Surrogate-model predictions

| compound | method | remark | result |
|---|---|---|---|
| monoclinic Hf$_2$Te(001)/tetragonal BaTe$_2$(100) junction | ML-r²SCAN+rVV10 | this method failed a lab check: work of separation | work of separation per unit area 1.02 J/m^2 |
| orthorhombic Ta$_5$B$_6$(010)/orthorhombic Nb$_2$C(100) junction | ML-r²SCAN+rVV10 | - | work of separation per unit area 4.4 J/m^2 |
| cubic InP(111)B/trigonal Se(10-10) junction | ML-r²SCAN+rVV10 | - | work of separation per unit area 0.85 J/m^2 |
| cubic TaIr$_3$(100)/monoclinic LaTaO$_4$(100) junction | ML-r²SCAN+rVV10 | this method failed a lab check: work of separation | work of separation per unit area 1.98 J/m^2 |
| orthorhombic CaBr$_2$(010)/monoclinic LaTaO$_4$(001) junction | ML-r²SCAN+rVV10 | - | work of separation per unit area 0.47 J/m^2 |
| cubic Ge(100)/orthorhombic SrHfO$_3$(101) junction | ML-r²SCAN+rVV10 | - | work of separation per unit area 1.18 J/m^2 |
| cubic AcH$_2$(110)/tetragonal Nb$_4$O$_5$(100) junction | ML-r²SCAN+rVV10 | - | work of separation per unit area 1.82 J/m^2 |
| Fm-3m ThN(100) on Cmce BaSiN2(010) | ML-r²SCAN+rVV10 | this method failed a lab check: work of separation | work of separation per unit area 0.61 J/m^2 |
| cubic HoMg(100)/cubic YbIn(100) junction | ML-r²SCAN+rVV10 | - | work of separation per unit area 2.66 J/m^2 |
| Pnnm InS(010) on P63/m Si3N4(10-10) | ML-r²SCAN+rVV10 | - | work of separation per unit area 1.39 J/m^2 |
| rhombohedral RbSmO$_2$(0001)/trigonal MgO$_2$H$_2$(0001) junction | ML-r²SCAN+rVV10 | - | work of separation per unit area 0.17 J/m^2 |
| monoclinic TiO(001)/orthorhombic Ni$_2$Si(100) junction | ML-r²SCAN+rVV10 | - | work of separation per unit area 2.73 J/m^2 |
| orthorhombic Ir$_2$Si(001)/orthorhombic Ta$_3$N$_5$(001) junction | ML-r²SCAN+rVV10 | this method failed a lab check: work of separation | work of separation per unit area 2.38 J/m^2 |
| Ti(0001)/molybdenum disilicide-type WSi$_2$(001) stack | ML-r²SCAN+rVV10 | this method has passed no lab check, and failed one on pairs that react | interface separation energy 4.65 J/m^2 |
| hexagonal Pt$_2$B(0001)/hexagonal LaZn$_5$(0001) junction | ML-r²SCAN+rVV10 | - | work of separation per unit area 3.87 J/m^2 |
| cubic Mo$_3$Ge(100)/cubic NaCl(100) junction | ML-r²SCAN+rVV10 | this method failed a lab check: work of separation | work of separation per unit area 0.63 J/m^2 |
| Fm-3m ZrB12(100) on Fm-3m NaBr(100) | ML-r²SCAN+rVV10 | this method failed a lab check: work of separation | work of separation per unit area 0.43 J/m^2 |
| CoAl(110)/YB-terminated aluminium diboride-type YB$_2$(11−21) stack | ML-r²SCAN+rVV10 | this method has passed no lab check, and failed one on pairs that react | interface separation energy 3.39 J/m^2 |
| Al(001)/TaN(10−11) (ε-TaN type) stack | ML-r²SCAN+rVV10 | this method has passed no lab check, and failed one on pairs that react | interface separation energy 2.64 J/m^2 |
| I4/mmm La2O2Te(102) on R-3c NaNO3(10-14) | ML-r²SCAN+rVV10 | - | work of separation per unit area 0.51 J/m^2 |
| Co(0001)/TiSi$_2$(001) (C54 type) stack | ML-r²SCAN+rVV10 | this method has passed no lab check, and failed one on pairs that react | interface separation energy 4.36 J/m^2 |
| Pt(001)/zircon-type HfSiO$_4$(101) stack | ML-r²SCAN+rVV10 | this method failed a lab check: a work of adhesion's change between two substrates | interface separation energy 1.49 J/m^2 |
| Sr(111)/tugarinovite-type WO$_2$(100) stack | ML-r²SCAN+rVV10 | this method has passed no lab check, and failed one on pairs that react | interface separation energy 1.74 J/m^2 |
| orthorhombic SnWO$_4$(010)/rhombohedral MgB$_9$N(0001) junction | ML-r²SCAN+rVV10 | - | work of separation per unit area 0.92 J/m^2 |